Machine-learning estimates, not calculations

Pb(001) on Ga-ended Ti2GaC(0001) (211 MAX structure)
functional: ML-r2SCAN+rVV10
remark: this method has passed no lab check, and failed one on pairs that react
work of separation W_sep: 1.24 J m⁻²

Ti (0001) deposited on rutile-type TiO2 (110)
functional: ML-r2SCAN+rVV10
remark: this method failed a lab check: a work of adhesion's change between two substrates
work of separation W_sep: 3.76 J m⁻²

hexagonal Ru7B3 (10-10) grown on cubic YAg (100)
functional: ML-r2SCAN+rVV10
work of separation W_sep: 4.62 J m⁻²

Hf (0001) deposited on ZnGa2O4 (001)
functional: ML-r2SCAN+rVV10
remark: this method failed a lab check: a work of adhesion's change between two substrates
work of separation W_sep: 3.17 J m⁻²

C2/m TiO(201) on I4/mmm WSi2(110)
functional: ML-r2SCAN+rVV10
work of separation W_sep: 2.8 J m⁻²

cubic Nb3Sn (100) grown on cubic MgSc2S4 (100)
functional: ML-r2SCAN+rVV10
remark: this method failed a lab check: work of separation
work of separation W_sep: 2.26 J m⁻²

P6/mmm BaAg5(0001) on P42/mnm MnO2(101)
functional: ML-r2SCAN+rVV10
remark: this method failed a lab check: work of separation
work of separation W_sep: 2.01 J m⁻²

tetragonal In (101) grown on cubic PdAs2 (111)
functional: ML-r2SCAN+rVV10
work of separation W_sep: 1.69 J m⁻²

cubic LaSe (100) grown on orthorhombic ZrSi2 (021)
functional: ML-r2SCAN+rVV10
work of separation W_sep: 1.53 J m⁻²

cubic Mo (110) grown on cubic LaTe (100)
functional: ML-r2SCAN+rVV10
work of separation W_sep: 1.97 J m⁻²

P63/mmc MoSe2(0001) on I-42d AgGaS2(101)
functional: ML-r2SCAN+rVV10
work of separation W_sep: 0.32 J m⁻²

cubic HfN (100) grown on orthorhombic Cu3Al (001)
functional: ML-r2SCAN+rVV10
work of separation W_sep: 2.28 J m⁻²

Ni (111) deposited on Si2N2O (110)
functional: ML-r2SCAN+rVV10
remark: this method failed its lab check
work of separation W_sep: 2.12 J m⁻²

rhombohedral Cs2O (10-14) grown on orthorhombic SrZnO2 (001)
functional: ML-r2SCAN+rVV10
work of separation W_sep: 0.84 J m⁻²

tetragonal MnAl (001) grown on trigonal SrMg2Bi2 (10-11)
functional: ML-r2SCAN+rVV10
remark: this method failed a lab check: work of separation
work of separation W_sep: 1.13 J m⁻²

hexagonal YSi2 (10-11) grown on rhombohedral CaSnO3 (01-12)
functional: ML-r2SCAN+rVV10
remark: this method failed a lab check: work of separation
work of separation W_sep: 1.45 J m⁻²

cubic TaC (100) grown on rhombohedral RbErS2 (10-11)
functional: ML-r2SCAN+rVV10
remark: this method failed a lab check: work of separation
work of separation W_sep: 0.58 J m⁻²

cubic YSb (100) grown on tetragonal WB (001)
functional: ML-r2SCAN+rVV10
work of separation W_sep: 2.08 J m⁻²

Pnma CaSnO3(100) on P4/nmm TmOI(001)
functional: ML-r2SCAN+rVV10
work of separation W_sep: 0.28 J m⁻²

cubic Li (110) grown on orthorhombic BaI2 (001)
functional: ML-r2SCAN+rVV10
remark: this method failed a lab check: work of separation
work of separation W_sep: 0.46 J m⁻²

trigonal TiTe2 (0001) grown on cubic VRh3 (100)
functional: ML-r2SCAN+rVV10
work of separation W_sep: 1.99 J m⁻²

P6/mmm YSi2(11-20) on P63/mmc Be(10-11)
functional: ML-r2SCAN+rVV10
work of separation W_sep: 1.81 J m⁻²

cubic NiAl (110) grown on rhombohedral CaSnO3 (01-12)
functional: ML-r2SCAN+rVV10
remark: this method failed a lab check: work of separation
work of separation W_sep: 1.37 J m⁻²

P21/c MoO2(100) on Pm-3m MgPd(110)
functional: ML-r2SCAN+rVV10
work of separation W_sep: 1.53 J m⁻²

cubic LiZn (100) grown on monoclinic ZrS3 (001)
functional: ML-r2SCAN+rVV10
remark: this method failed a lab check: work of separation
work of separation W_sep: 1.13 J m⁻²

Li (110) deposited on B-terminated TaB2 (0001)
functional: ML-r2SCAN+rVV10
remark: this method has passed no lab check, and failed one on pairs that react
work of separation W_sep: 3.51 J m⁻²

rhombohedral NaLuS2 (0001) grown on cubic BAs (111)A
functional: ML-r2SCAN+rVV10
work of separation W_sep: 0.31 J m⁻²

cubic Co2MnSi (111) grown on hexagonal MnTe (10-10)
functional: ML-r2SCAN+rVV10
remark: this method failed a lab check: work of separation
work of separation W_sep: 2.2 J m⁻²

tetragonal ZrO2 (101) grown on orthorhombic AgCd2GaS4 (110)
functional: ML-r2SCAN+rVV10
work of separation W_sep: 0.63 J m⁻²

R-3m HgIn(10-14) on Fd-3m Si(100)
functional: ML-r2SCAN+rVV10
remark: this method failed a lab check: work of separation
work of separation W_sep: 2.1 J m⁻²

tetragonal ZrS (001) grown on cubic NiAl (110)
functional: ML-r2SCAN+rVV10
work of separation W_sep: 0.97 J m⁻²

rhombohedral Bi (0001) grown on tetragonal Bi2O2Te (101)
functional: ML-r2SCAN+rVV10
remark: this method failed a lab check: work of separation
work of separation W_sep: 0.35 J m⁻²